{"compound": "hexagonal B2N3Si", "space_group": "P-6", "system": "native nitrogen interstitial (N_i)", "method": "ML-r²SCAN with HSE06 band edges", "remark": "further charges may be stable", "(0/−1) thermodynamic transition level above the valence band edge [eV]": 1.50}